# Values estimated by a neural network for real and hypothetical materials (not simulated directly)

Gd$_2$RhO$_6$ (space group P1); ML-r2SCAN and HSE06; highest polar longitudinal optical phonon frequency: 769 cm-1
CrGeWO6 (space group P42nm); ML-r2SCAN+U and HSE06; highest polar longitudinal optical phonon frequency: 824 cm-1
K$_3$CF$_7$ (space group P4/mbm); ML-r²SCAN; highest polar longitudinal optical phonon frequency: 1123 cm-1
CuCo$_2$(AsO$_4$)$_2$ (space group P$\bar{1}$); ML-r2SCAN+U and HSE06; highest polar longitudinal optical phonon frequency: 921 cm-1
KPt$_2$Se$_3$ (space group R$\bar{3}$m); ML-r2SCAN+rVV10 and r2SCAN; highest polar longitudinal optical phonon frequency: 233 cm-1
Li2MnSi3Te6Se3 (space group P-31m); ML-r2SCAN and r2SCAN+rVV10; highest polar longitudinal optical phonon frequency: 463 cm-1
Ba$_2$MnHfSe$_5$ (space group Cmc2$_1$); ML-r2SCAN+rVV10 and r2SCAN; highest polar longitudinal optical phonon frequency: 261 cm-1
SrSc2O4 (space group Cmc21); ML-r2SCAN+U and HSE06; highest polar longitudinal optical phonon frequency: 720 cm-1
CdAl$_2$Cl$_8$ (space group C2/c); ML-r2SCAN and r2SCAN+rVV10; highest polar longitudinal optical phonon frequency: 564 cm-1
Na$_4$Zr$_9$Mn$_2$N$_6$O$_{13}$ (space group C2/c); ML-r2SCAN+U and HSE06; highest polar longitudinal optical phonon frequency: 786 cm-1
Ti$_3$Fe$_3$AlSb$_3$ (space group Imm2); ML-r2SCAN and r2SCAN+rVV10; highest polar longitudinal optical phonon frequency: 383 cm-1
Na$_{12}$NiBi$_4$Pt$_3$ (space group Pmmn); ML-r2SCAN and r2SCAN+rVV10; highest polar longitudinal optical phonon frequency: 226 cm-1